## AgGaCr2O8 in P-3, #147
ML-r²SCAN results
remark: without LO-TO splitting
highest optical phonon frequency at Γ: 1013 cm-1

## ThMn2Si2 in I4/mmm, #139
ML-r²SCAN results
remark: without LO-TO splitting
highest optical phonon frequency at Γ: 360 cm-1

## CsAgMoS4 in P2, #3
ML-r²SCAN+rVV10 results
remark: without LO-TO splitting
highest optical phonon frequency at Γ: 475 cm-1

## Nb3SbTe4 in Cmce, #64
ML-r²SCAN+rVV10 results
remark: without LO-TO splitting
highest optical phonon frequency at Γ: 260 cm-1

## TaPF10 in P-1, #2
ML-r²SCAN+rVV10 results
remark: without LO-TO splitting
highest optical phonon frequency at Γ: 960 cm-1

## CaHgCd2S4 in I-42m, #121
ML-r²SCANh results
remark: without LO-TO splitting
highest optical phonon frequency at Γ: 312 cm-1

## Mg3Ta2Ga18 in Fd-3m, #227
ML-r²SCAN results
remark: without LO-TO splitting
highest optical phonon frequency at Γ: 278 cm-1

## C14H14MnN2O5S2 in C2/c
ML-r²SCAN+rVV10 results
remark: without LO-TO splitting
highest optical phonon frequency at Γ: 3427 cm-1

## LaY15O24 in C2
ML-r²SCAN results
remark: without LO-TO splitting
highest optical phonon frequency at Γ: 588 cm-1

## GdBi2O4Cl in P4/mmm, #123
ML-r²SCAN results
remark: without LO-TO splitting
highest optical phonon frequency at Γ: 534 cm-1

## Sr5Pt2O12 in C2/m, #12
ML-r²SCAN results
remark: without LO-TO splitting
highest optical phonon frequency at Γ: 705 cm-1

## TlClO4 (thallium(I) perchlorate) in Pnma, #62
ML-r²SCAN results
remark: without LO-TO splitting
highest optical phonon frequency at Γ: 1166 cm-1